Approximate values from a learned model for materials that may not exist:

At the ML-r2SCAN meta-GGA level, ZnHf7Si11Ge2 in P-1, triclinic shows an average linear thermal expansion coefficient at 300 K of 9.3 ×10⁻⁶ K⁻¹.

According to ML-HSE06 hybrid DFT, a-S0.33Si0.22Ge0.2Te0.18Sb0.07 (remark: a learned potential made the glass) has an estimated E_gap (excl. tail states) of 1.94 eV.

At the ML-r2SCAN meta-GGA level, Zr8Si4Pd3Pt in Cmme shows an estimated electronic band gap of 0.00 eV.

According to ML-r2SCAN meta-GGA, a neutral C vacancy in La3CAs in Cmcm (C-rich) has a defect formation energy of 0.69 eV.

At the ML-r2SCAN+rVV10 level, a-S0.56Ge0.36Sb0.08 (remark: a learned potential made the glass) shows an energy of formation of -0.20 eV atom⁻¹.

At the ML-HSE06 hybrid DFT level, RhIn3NaO6 in Pmmm, orthorhombic shows an estimated electronic band gap of 0.20 eV.

According to ML-r2SCAN meta-GGA, Sr2HfSnO6 in P21/c has a static dielectric constant κ of 19.7.

At the ML-r2SCAN with HSE06's shift level, amorphous silicon magnesium oxynitride (Si0.9Mg0.1O0.602N0.866) (remark: a learned potential made the glass; this method failed a lab check) shows an estimated optical band gap (Tauc) of 5.01 eV.